Estimates, from a fitted model

Columns: ML-estimated highest phonon frequency [meV]; ML-estimated characteristic Debye temperature [K]
LaSi$_{12}$: 59.3 490
Mo$_{0.48}$Sn$_{0.52}$O$_2$: 96.3 530
CFeH$_{18}$I$_2$N$_7$O: 428 250
Mo$_2$BaS$_3$Se$_2$: 54.5 240
Eu$_2$TeO$_6$: 90.2 380
Na6AlClO4: 84.1 430
Co$_2$Mn$_3$DyNa$_2$O$_{11}$: 85.7 500
Cd$_2$La: 16.5 180
SmN0.4C0.6: 94.3 350
W$_2$Er$_2$O$_9$: 112 370
FeBr$_3$O$_9$: 110 270
Ba$_{1.9}$Zr$_{0.1}$Ni$_{0.25}$Te$_{0.9}$Fe$_{0.74}$O$_6$: 93.1 400
Cu15Si3.8Ge0.2: 42.4 360
Ho0.02Y0.98S: 37.7 320
VHfN$_3$: 107 430
KSmSe2: 21.9 230
CsCa3C14: 249 360
Ca$_2$AsCl: 29.8 310
B4Fe3O21Rh6Sm: 133 500
ReRb$_2$Cl$_3$F$_3$: 66.3 170
Pm-3m Cu3O: 64.9 290
Ti0.994Zr0.006GeO4: 106 670
Ag2W0.9Cr0.1O4: 116 170
SnSr$_3$I$_2$: 16.3 180